Estimates, from a fitted model

ML-estimated shear modulus μ [gigapascals]:
K3Ca3InP4 is 18.6
CsBaF3 is 16.1
Cd0.0015B0.0135SiC1.017 is 183
Si0.85Ge0.15C1.017B0.015 is 183
Y0.1Er0.9 is 27.7
Lu15N19 is 101
VMg3 is 34.4